Approximate values from a learned model for materials that may not exist.

Compound & Symmetry & Method & Plasma frequency [eV] \\
\hline
Sr2Rh5TeB2 & C2/m & ML-DFT-r2SCAN & 2.84 \\